# Learned estimates of DFT results for real and hypothetical materials

formula  symmetry  theory  linear absorption coefficient (direct transitions, 589 nm) [per μm]
La3CuSiS7  P63, hexagonal  ML-r2SCAN shifted to the HSE06 gap  0
Li2AlBS4  I-4, tetragonal  ML-r2SCAN shifted to the HSE06 gap  0
Mg4CaMo3O12  Immm  ML-r2SCAN+U shifted to the HSE06 gap  8
Bi2GeO5  Pnma, orthorhombic  ML-r2SCAN shifted to the HSE06 gap  0
Na2LaHgF6  R3, rhombohedral  ML-r2SCAN shifted to the HSE06 gap  0
bismuth telluride iodide  P3m1, trigonal  ML-r2SCAN+rVV10 shifted to the HSE06 gap  6
Mn3SnO8  I-4m2, tetragonal  ML-r2SCAN+U+rVV10 shifted to the HSE06 gap  0
Li2CaTi3O8  P213  ML-r2SCAN+U shifted to the HSE06 gap  0
C13H11ISeS  P3m1, trigonal  ML-r2SCAN+rVV10 shifted to the HSE06 gap  0
Tl2SnMoWO11  C2, monoclinic  ML-r2SCAN shifted to the HSE06 gap  0
Ba2SiPo2O2  P21/m, monoclinic  ML-r2SCAN shifted to the HSE06 gap+SOC  5
Ti2ON2  P21/c, monoclinic  ML-r2SCAN shifted to the HSE06 gap  0
TiP2TeSe5  Cc, monoclinic  ML-r2SCAN shifted to the HSE06 gap  20
MoBr2Cl2  C2/m, monoclinic  ML-r2SCAN+rVV10 shifted to the HSE06 gap  10
Ra2TeF2  I4/mmm, tetragonal  ML-r2SCAN+rVV10 shifted to the HSE06 gap  0
Al2Hf2O5Te2  C2, monoclinic  ML-r2SCAN shifted to the HSE06 gap+SOC  0